Machine-learning estimates, not calculations

formula  theory  remark  ideal work of separation [J/m2]
ZrRu (100)/NiMnSb (100) interface  ML-estimated r2SCAN+rVV10  -  3.89
Hf5Si3 (10-10)/Ta4AlC3 (0001) interface  ML-estimated r2SCAN+rVV10  -  4.61
I4/mcm Ni2B(211) on P-3m1 CaZn2P2(10-11)  ML-estimated r2SCAN+rVV10  this method failed a lab check: work of separation  1.7
I-42d CuBS2(103) on Fdd2 PdF4(100)  ML-estimated r2SCAN+rVV10  -  1.42
Tb (0001)/SrTl (111) interface  ML-estimated r2SCAN+rVV10  -  1.98
body-centered cubic W (100)/Co3O4 (110) interface  ML-estimated r2SCAN+rVV10  this method failed a lab check: work of separation  4.74
interface between Re (0001) and TiAl-terminated Ti3AlN (001)  ML-estimated r2SCAN+rVV10  this method has passed no lab check, and failed one on pairs that react  4.23
YZn (111)/TiAl (101) interface  ML-estimated r2SCAN+rVV10  -  2.81
Cmcm CrB(010) on P63/mmc Ti3Al(10-10)  ML-estimated r2SCAN+rVV10  -  5.36
Pd2Si (10-10)/NaRhO2 (0001) interface  ML-estimated r2SCAN+rVV10  this method failed a lab check: work of separation  1.05